Surrogate-model predictions

We ran ML-estimated HSE06 on the 1NN complex of one F atom in an interstitial position with W occupying one Ga site in wurtzite GaN in P63mc and found that its stabilization energy of the pair in W_Ga(+3) + F_i(-1) → W_Ga–F_i(+2) is 1.69 eV.
When a Mn atom at an interstitial site beside a vacant O site in monoclinic HfO2 is calculated with ML-predicted HSE06, the defect-pair binding energy for v_O(-2) + Mn_i(-1) → v_O–Mn_i(-3) is 1.08 eV.